We used a machine-learned model to estimate what the named method would give for every value below; these are not calculations or measurements. Some random noise has been added.

The value we adopt for the ML-HSE06 neutral binding energy (referenced to the two isolated neutral defects, positive if pairing is favoured) of P occupying one Si site and a single Sc interstitial in adjacent positions in the ZrSiO4 lattice is 0.28 eV.
For the defect-pair binding energy (all species neutral, positive for attraction) for one Mn atom in place of a host Si atom adjacent to interstitial Pt in hafnon, HfSiO4, the ML-HSE06 value is 5.7 eV.
With exchange and correlation described by ML-HSE06, the neutral-state binding energy for the product of the B interstitial falling into the Hf vacancy in HfO2 (P21/c) is about 10.0 eV.
For reference, the ML-HSE06 pair binding strength (energy by which the neutral pair lies below its separate neutral constituents) for the nearest-neighbour configuration of an interstitial Zn atom and a single Ti interstitial in Sc2O3 (Ia-3) is 0.7 eV.
ML-HSE06 predicts the binding energy for the product of interstitial Pt falling into the V_O defect in Hf0.5Zr0.5O2 in hafnia's polar orthorhombic form, with Hf and Zr in alternate (001) planes (remark: all defects neutral) to be 3.83 eV.
If you need the pairing energy (isolated neutral defects minus neutral pair, positive if bound) for LaAlO3 (R-3c) with Ga at a site normally held by Al sitting right next to one B atom in place of a host La atom, ML-HSE06 gives 0.66 eV.
ML-HSE06 puts the binding energy (energy released when two neutral defects form a neutral pair) for a defect pair in SnO2 (P42/mnm) with a vacancy left by a missing O atom next to the C-on-Sn substitution at 1.09 eV.
Within ML-HSE06, the binding energy (energy released when two neutral defects form a neutral pair) for the nearest-neighbour pair of an interstitial Nb atom and interstitial Li in wurtzite AlN comes to about 1.2 eV.
What does ML-HSE06 give for the neutral-pair binding energy (positive when the pair is more stable than its separate neutral parts) of one S atom in an interstitial position with one vanadium atom in an interstitial position as its nearest neighbour in ZnTe? about 2.20 eV.
